Machine-learning estimates, not calculations

half-Heusler ThNiSn(110)/cubic Rb$_{2}$O(110)
functional: ML-estimated r2SCAN+rVV10
work of separation: 2.1 J/m²